Au (111) deposited on Zr-ended CaZrO₃ (010) (orthorhombic perovskite type) was studied in ML-r2SCAN+rVV10 (remark: this method failed a lab check), where its work of separation W_sep equals 0.96 J m-2.
Cu (001) deposited on LaInO₃ (100) (orthorhombic perovskite type) was studied in ML-r2SCAN+rVV10 (remark: this method failed a lab check), where its work of separation W_sep equals 1.49 J m-2.
Within ML-r2SCAN+rVV10, Co (0001) deposited on TaB (111) (CrB type) (remark: this method failed a lab check) is found to have a work of separation W_sep of 4.67 J m-2.
Within ML-r2SCAN+rVV10, Tl (0001) deposited on Si-ended La₂SiO₅ (010) (X1 oxyorthosilicate type) (remark: this method failed a lab check) is found to have a work of separation W_sep of 0.47 J m-2.